| Crystal | Space group | Case | Method | Remark | Result |
|---|---|---|---|---|---|
| crystalline CrNi on amorphous Al2O3 | - | - | ML-r2SCAN meta-GGA | a learned potential made the glass; this method failed a lab check | metal gate effective work function 4.50 eV |
| In0.8125Ga0.1875As0.6875P0.3125/GaAsSb (Sb content 31.25%) interface, strained to In0.3125Al0.6875As0.9375P0.0625 (001) | - | - | ML-HSE06 with spin–orbit coupling | this method failed a lab check | valence band offset (In0.8125Ga0.1875As0.6875P0.3125 relative to GaAs0.6875Sb0.3125) -0.31 eV |
| Ba3In4O9 (01-12) surface | R32, No. 155 | from the bulk band edges | ML-HSE06 hybrid DFT | - | ionization energy 5.06 eV |
| Ba3Zr on amorphous ZrO2 | - | - | ML-r2SCAN meta-GGA | a learned potential made the glass | unrelaxed work of separation 3.09 J/m^2 |
| orthorhombic VB(010)/cubic Ge(110), coincidence cell 2 | - | - | ML-r2SCAN+rVV10 | this method failed a lab check | interfacial work of separation 3.56 J/m^2 |
| a-Se–S (53 at.% Se and 47 at.% S) | - | - | ML-HSE06 hybrid DFT | a learned potential made the glass | estimated Eg excluding tail states 2.64 eV |
| Ca7Nb4Zn2MoO19 | P-3 | - | ML-r2SCAN meta-GGA | - | conduction-band effective mass 2.54 m_0 |
| Sr3YS4 | Pmmm, No. 47 | - | ML-r2SCAN meta-GGA | - | Drude plasma frequency 3.27 eV |
| SiGe4Te3Se7 | P312 | - | ML-r2SCAN meta-GGA | - | modulus of elasticity in shear 8.9 GPa |
| amorphous scandium boron oxide (B/(Sc+B) = 0.43) | - | - | ML-r2SCAN+rVV10 | a learned potential made the glass | formation energy -3.29 eV per atom |
| Cu5MnO4 | Pmn21, No. 31 | - | ML-r2SCAN+U and HSE06 | - | high-frequency relative permittivity 6.15 |
| a-SiO2 with a crystalline W3VN4 overlayer | - | - | ML-r2SCAN meta-GGA | a learned potential made the glass; this method failed a lab check | metal gate effective work function 4.95 eV |
| a-Al2O3 with a crystalline ScTiN2 overlayer | - | - | ML-r2SCAN meta-GGA | a learned potential made the glass | unrelaxed work of separation 1.33 J/m^2 |
| Zr2Ti2PdC2 (010) surface | Cmcm, No. 63 | - | ML-RPBE | - | ΔE_CH3* (RPBE) 0.18 eV |
| Ba4SnSe2S3 | R-3m, No. 166 | - | ML-r2SCAN meta-GGA | - | heat of formation -2.04 eV per atom |
| Cs2HgSiTe4 | C2/c, No. 15 | - | ML-r2SCAN+rVV10 | - | bulk modulus K 17.0 GPa |